Surrogate-model predictions

surrogate r2SCAN+rVV10 predicts that a bcc Nb(100)/orthorhombic Hf₃AlN(001) junction has a W_sep of 3.96 J m-2.

surrogate r2SCAN+rVV10 gives an antiperovskite K₃AuO(110)/fergusonite NdNbO₄(010) junction a W_sep of 0.59 J m-2.

surrogate r2SCAN+rVV10 predicts that a hexagonal CrSb(101̄0)/perovskite Ti₃AlC(100) junction has a W_sep of 2.89 J m-2.

surrogate r2SCAN+rVV10 gives a bcc V(100)/cubic LuPd(100) junction a W_sep of 3.47 J m-2.

surrogate r2SCAN+rVV10 predicts that a cubic RuAl(110)/cubic TmMg(100) junction has a W_sep of 3.41 J m-2.

surrogate r2SCAN+rVV10 predicts that P42/nmc ZrO2(101) on Pnnm FeSe2(010) has a W_sep of 0.49 J m-2.

surrogate r2SCAN+rVV10 predicts that C2/m Ni3Sn4(20-1) on Cmcm CaAg(010) has a W_sep of 1.77 J m-2.

surrogate r2SCAN+rVV10 gives a rock-salt ErAs(100)/cubic CsCl(100) junction (remark: this method failed a lab check: work of separation) a W_sep of 0.53 J m-2.

surrogate r2SCAN+rVV10 predicts that a hexagonal Ti₃Se₄(101̄0)/rhombohedral BaTiF₆(011̄2) junction (remark: this method failed a lab check: work of separation) has a W_sep of 0.91 J m-2.

surrogate r2SCAN+rVV10 predicts that a cubic CaO(100)/cubic GaN(100) junction has a W_sep of 1.45 J m-2.

surrogate r2SCAN+rVV10 gives P63/mmc C(0001) on Imma BaAg2(011) a W_sep of 0.62 J m-2.

surrogate r2SCAN+rVV10 predicts that an orthorhombic MoP₂(010)/α-V₂C(010) junction has a W_sep of 2.96 J m-2.

surrogate r2SCAN+rVV10 predicts that P63/mmc Dy(0001) on P-3m1 CaZn2As2(0001) (remark: this method failed a lab check: work of separation) has a W_sep of 2.1 J m-2.

surrogate r2SCAN+rVV10 gives Pm-3m AuZn(110) on Pbcn FeAl3Si2(001) a W_sep of 2.78 J m-2.

surrogate r2SCAN+rVV10 predicts that a tetragonal NbAs(001)/antifluorite Na₂Te(110) junction (remark: this method failed a lab check: work of separation) has a W_sep of 1.13 J m-2.

surrogate r2SCAN+rVV10 predicts that a rutile RuO₂(101)/zircon-type TaBO₄(110) junction (remark: this method failed a lab check: work of separation) has a W_sep of 1.64 J m-2.